Surrogate-model predictions

Fm-3m PtSn2(111) on P63/mmc Tm(0001) was studied in estimated r2SCAN+rVV10, where its ideal work of separation (W_sep) equals 2.7 J m⁻².
Within estimated r2SCAN+rVV10, cubic RbAu (100) covered by tetragonal MgGeAs2 (100) is found to have an ideal work of separation (W_sep) of 1.2 J m⁻².